Approximate values from a learned model for materials that may not exist.

Crystal, Symmetry, Case, Theory, Remark, Result
Mn2HfSe6, P-3m1, -, ML-r2SCAN+rVV10, -, energy of formation -0.94 eV/atom
monoclinic C18H8N4O2, #12, -, ML-r2SCANh, -, energy of formation 0.02 eV/atom
monoclinic C3H3NO2S2, #14, -, ML-HSE06 hybrid DFT, -, predicted band gap 3.25 eV
amorphous B27.3La7.3P3.8O61.5, -, -, ML-r2SCAN+rVV10, a learned potential made the glass, Young's modulus 53 GPa
amorphous Zn21.8W6La6.3Si5.6O60.3, -, -, ML-r2SCAN+rVV10, a learned potential made the glass, Young's modulus 74 GPa
bilayer HfSeS4, -, -, ML-r2SCAN+rVV10, this method failed a lab check, work of separation 0.264 J/m²
Ca2Zr3S8, C2/m, -, ML-r2SCAN meta-GGA, -, hole mass 1.24 m_e
Ba2GeN2, P42/mbc, (110) surface, ML-r2SCAN meta-GGA, -, work function 2.14 eV
tetragonal NaZn2GaS4 (sodium zinc gallium sulfide), #121, "(102) face, from the bulk band edges", ML-HSE06 hybrid DFT, -, ionization energy 6.53 eV
monoclinic Li2CaCeS4 (lithium calcium cerium sulfide), #10, "neutral cerium vacancy, Ce-rich", ML-r2SCAN+rVV10, -, defect formation energy 9.63 eV
hexagonal Ti2Zr3B8Sb, #187, -, ML-r2SCAN meta-GGA, -, energy of formation -0.93 eV/atom
monoclinic Na8Mn5O10 (sodium manganese oxide), #8, -, ML-HSE06 hybrid DFT, -, predicted band gap 2.29 eV
"Zn0.75Mg0.25S0.8125Te0.1875/Si1−xGex (x = 0.0625) interface, coherently strained to (110)-oriented GaAs", -, -, ML-HSE06+SOC, this method failed a lab check, electron barrier from the first layer into the second -0.34 eV
hexagonal Lu3V2Si3 (lutetium vanadium silicide), #193, (21-30) face, ML-r2SCAN meta-GGA, -, surface energy 1.79 J/m2
cubic Li13In3 intermetallic, #227, -, ML-r2SCAN meta-GGA, -, shear modulus 14.0 GPa
AlIn2Si2BTe3S6, Pmma, (012) surface, ML-r2SCAN+rVV10, -, ionization energy 5.54 eV
1L-ZrNCl on a Tl(0001) electrode, -, -, ML-r2SCAN+rVV10 with HSE06 band edges, this method failed a lab check, electron barrier 0.10 eV
"AlxGa1−xAs (x = 0.8125)/AlxGa1−xAs (x = 0.125) interface, coherently strained to (001)-oriented Zn0.0625Mg0.9375Se", -, -, ML-HSE06+SOC, this method failed a lab check, hole barrier from the first layer into the second -0.40 eV
monoclinic AsF5, #15, -, ML-r2SCAN+rVV10, without LO-TO splitting, top optical phonon 808 cm-1
IrGa/6H-SiC(0001) Schottky contact, -, -, ML-r2SCAN meta-GGA, -, interface energy 0.98 J/m²
tetragonal Y2SiS, #141, "neutral sulfur vacancy, S-rich", ML-r2SCAN meta-GGA, -, defect formation energy 5.06 eV
rock-salt NdN(100)/defect chalcopyrite ZnIn2Te4(100) interface, -, -, ML-r2SCAN+rVV10 with HSE06 band edges, 4f levels left out, valence offset (film less substrate) 0.71 eV
tetragonal Cd5SeO4, #119, "neutral selenium vacancy, Se-rich", ML-HSE06 hybrid DFT, -, defect formation energy 1.81 eV
rhombohedral Cs4Zr5Nb2O16 (cesium zirconium niobium oxide), #146, -, ML-HSE06 hybrid DFT, -, predicted band gap 1.26 eV